According to ML-r2SCAN+U, the (001) surface of SrMn(PO4)2 in C2/m has an E_surf of 0.92 J/m2.
According to ML-r2SCAN meta-GGA, a (101) slab of NiBi3Ga4 in #121 has an E_surf of 0.43 J/m2.
According to ML-r2SCAN meta-GGA, the (01-1) surface of Rb2BaThO4 in P1 has an E_surf of 0.45 J/m2.
According to ML-r2SCAN meta-GGA, a (114) slab of Zn2Ir4Sc3 in #139 has an E_surf of 1.84 J/m2.
According to ML-r2SCAN meta-GGA, the (110) surface of In2V2O7 in Fd-3m has an E_surf of 0.92 J/m2.
At the ML-r2SCAN meta-GGA level, a (101) slab of Sr2PO4 in #139 shows an E_surf of 0.42 J/m2.
According to ML-r2SCAN meta-GGA, the (121) surface of Hf2Cr4Si5 in Ibam has an E_surf of 1.95 J/m2.
At the ML-r2SCAN+rVV10 level, a (201) slab of YO2H in #8 shows an E_surf of 0.86 J/m2.
According to ML-r2SCAN meta-GGA, the (10-1) surface of Mn14Fe4B19 in Pm has an E_surf of 2.49 J/m2.
According to ML-r2SCAN meta-GGA, a (100) slab of Mg2PbO4 in #14 has an E_surf of 1.16 J/m2.
At the ML-r2SCAN meta-GGA level, a (112) slab of Rh2PtIr4Cu2 in #115 shows an E_surf of 2.19 J/m2.
According to ML-r2SCAN+rVV10, a (01-15) slab of Sn2GaSb in #160 has an E_surf of 0.73 J/m2.